Surrogate-model predictions

## YB2 (10-11) (P6/mmm) deposited on Zr (10-11) (P63/mmc)
surrogate r2SCAN+rVV10 results
work of separation: 3.16 J m-2

## CaTiO3 (010) (Pnma) deposited on NdSF (001) (P4/nmm)
surrogate r2SCAN+rVV10 results
work of separation: 1.29 J m-2

## Mg (0001) (P63/mmc) deposited on LaRh2 (110) (Fd-3m)
surrogate r2SCAN+rVV10 results
work of separation: 2.46 J m-2

## Ag (111) (Fm-3m) deposited on LaCuO2 (01-12) (R-3m)
surrogate r2SCAN+rVV10 results
remark: this method failed a lab check: work of separation
work of separation: 0.85 J m-2

## BeSe (110) (F-43m) deposited on GaGeTe (0001) (R-3m)
surrogate r2SCAN+rVV10 results
work of separation: 0.23 J m-2

## ZnF2 (100) (P42/mnm) deposited on TlBr (110) (Pm-3m)
surrogate r2SCAN+rVV10 results
work of separation: 0.43 J m-2

## W (100) (Pm-3n) deposited on ZrO2 (001) (P42/nmc)
surrogate r2SCAN+rVV10 results
remark: this method failed a lab check: work of separation
work of separation: 2.78 J m-2

## Cs2S3 (010) (Cmc21) deposited on La2O2S (01-11) (P-3m1)
surrogate r2SCAN+rVV10 results
work of separation: 0.35 J m-2